Estimates, from a fitted model

For each compound: ML-estimated bulk modulus [GPa]; ML-estimated Debye θ [kelvins]
GdY3O, 66 270
Ca3Si2MnAl2C2, 83 490
KCo2N2, 64 330
orthorhombic DySi6Mn6 [Immm], 161 630
Ru2OsO6, 276 520
EuNi3Te4, 54 200
Al0.94Fe0.06, 85 510
hexagonal Zn0.95Cd0.05S [P63mc], 76 330
Os0.95Ir0.05, 405 470
CoH, 196 610
TaAl2, 152 420
AgAs3Pd5, 134 200
B5Sn5O17, 154 560
ScAsSiV6C5, 204 670
SiRuF, 151 490
CaB12, 194 1200